The ML-estimated static dielectric constant characteristic of Cd0.98Zn0.02C2N2 is 7.2. So the ML-estimated static dielectric constant of Gd0.07Y0.93VO4 is 11.3. Update: Sr3As2 ML-estimated static relative permittivity is 16.2. Ca5Ti4Si3Te3O28's room-temperature ML-estimated static dielectric constant ε_s is 23. The reference value for the ML-estimated static dielectric constant of GaScGeTe2S5 is 16.5. Working with Ta2MgBa3S9? Remember its ML-estimated static dielectric constant is 26. Reminder to self: ML-estimated static dielectric constant of Mg0.64Be0.36O = 8.3.